formula & functional & remark & E [GPa] \\
\hline
melt-quenched amorphous Si-doped Ta2O5 (17 cation % Si) & ML-r²SCAN+rVV10 & a learned potential made the glass & 86 \\